Estimates for ideal, clean interfaces

Crystal; Functional; Remark; Work of separation [J/m²]
C2/c Cu6Sn5(100) on Pm-3m YZn(110); estimated r²SCAN+rVV10; -; 2.4
aluminum antimonide (100) (F-43m)/Ba2ZnN2 (101) (I4/mmm) stack; estimated r²SCAN+rVV10; -; 0.72
ruthenium (10-10) (P6_3/mmc)/iridium (100) (Fm-3m) stack; estimated r²SCAN+rVV10; -; 6.28
P-3m1 Ag2F(10-10) on Pbam PbZrO3(001); estimated r²SCAN+rVV10; this method failed a lab check: work of separation; 1.39